Compound & Symmetry & Functional & Bare plasma frequency ω$_{pl}$ [eV] \\
\hline
Sc3YIn4 & P4/mmm & ML-r²SCAN & 3.59 \\